These calculated values have been blurred a little, so none is exact.

For reference, the approximate DFT-r2SCAN metastable E(1−/0) - E_VBM for the F-Ga pair (F(O)–Ga(Al)) in θ-aluminum(III) oxide (C2/m, No. 12) is about 4.36 eV.
The approximate DFT-r2SCAN result for the intergranular segregation free energy of Pd-doped Ir at 500 K is about -0.2 eV.
Using approximate r2SCAN+rVV10, we find that the interface separation energy for the P-3m1 CaCd2Sb2 (0001)/I4/mmm Ba2ZnN2 (101) interface is 1.4 J m-2.
The approximate r2SCAN+rVV10 with HSE06 band edges hole barrier from HfSSe into HfSeS for 1L-HfSeS/1L-HfSSe (remark: this method failed a lab check: barrier for holes) is about 0.02 eV.
For reference, the approximate r2SCAN+rVV10 with HSE06 band edges hole barrier from YNiBi into LiZnP for F-43m YNiBi (110) grown on F-43m LiZnP (110) is 0.6 eV.
Going by approximate DFT-HSE06, the interface segregation energy with respect to a bulk-like site in Si0.75Ge0.25 for C in place of Ge or Si at the interface of Si on Si0.75Ge0.25(001) (1.66×10¹⁴ per cm²) (remark: the alloy is an ordered stand-in) should be -0.02 eV.
The approximate DFT-r2SCAN data give the interface segregation energy with respect to a bulk-like site in Si0.5Ge0.5 for Pb in place of Ge or Si at the interface of Si0.5Ge0.5 on Si(110) (1.19×10¹⁴ per cm²) (remark: the alloy is an ordered stand-in) as about -0.05 eV.
At the approximate DFT-HSE06 level, the association energy for EF at midgap (energy cost of separating the pair) for the Ga-O pair (Ga(Ge)–O(i)) in germanium-I is about -0.17 eV.
For Zn migration by the interstitial mechanism in TiO2 (P42/mnm, rutile, charge +2), approximate DFT-HSE06 gives the migration energy along [0 0 1] as about 0.2 eV.
In the approximate DFT-HSE06 description of the Lu-Lu pair (Lu(Hf)–Lu(Hf)) in monoclinic hafnium(IV) oxide (remark: the host may rearrange around Lu_Hf–Lu_Hf(+1); a lower state of Lu_Hf–Lu_Hf(+1) may be missing), the association energy for (Lu(Hf)–Lu(Hf))[1+] from Lu(Hf)[0] + Lu(Hf)[1+] (energy cost of separating the pair) is 1.3 eV.
Going by approximate DFT-HSE06, the highest saddle-point energy for solute jumps for Fe migration by the vacancy mechanism in Y2O3 (Ia-3, bixbyite, on Y's site, paired with a vacancy of Y, charge -3, unpaired electrons: 5) should be about 2.32 eV.
We consider the Al2O3–crystalline Hf interface (remark: a learned potential made the glass), for which the approximate DFT-r2SCAN work of separation with slabs frozen at the interface geometry is 3.78 J m-2.
Using approximate DFT-r2SCAN, we find that the E(d = 5.45 Å) − E(nearest pair) for q = -2 (lowest found) for the Sn-Zn pair (Sn(Si)–Zn(Si)) in elemental silicon-I is 0.1 eV.
